Sr3Pd (space group Pm-3n, #223), Pd and Sr on each other's sites, charge: 0
functional: ML-DFT-r2SCAN
formation energy of a pair of neighbouring anti-site defects: 2.79 eV

NbMnSi (space group P-62m, #189), Nb and Si on each other's sites, charge: 0
functional: ML-DFT-r2SCAN
formation energy of a pair of neighbouring anti-site defects: 3.13 eV

YNb7O19 (space group P-6c2), Nb and Y on each other's sites, charge: 0
functional: ML-DFT-r2SCAN
formation energy of a pair of neighbouring anti-site defects: 2.16 eV

Th6Mg23 (space group Cm), Th and Mg on each other's sites, charge: 0
functional: ML-DFT-r2SCAN
formation energy of a pair of neighbouring anti-site defects: 0.63 eV

ordered Zn0.2Hg0.8Se (space group I-4m2, #119), Hg and Zn on each other's sites, charge: 0
functional: ML-r2SCAN+rVV10
formation energy of a pair of neighbouring anti-site defects: -0.02 eV

Fe3IrN (space group Pm-3m, #221), Fe and Ir on each other's sites, charge: 0
functional: ML-DFT-r2SCAN
formation energy of a pair of neighbouring anti-site defects: 1.36 eV

HfTmMnIr (space group F-43m, #216), Hf and Tm on each other's sites, charge: 0
functional: ML-DFT-r2SCAN
formation energy of a pair of neighbouring anti-site defects: -0.07 eV

MgCdZnO3 (space group P4/nmm, #129), Zn and Cd on each other's sites, charge: 0
functional: ML-DFT-r2SCAN
formation energy of a pair of neighbouring anti-site defects: -0.01 eV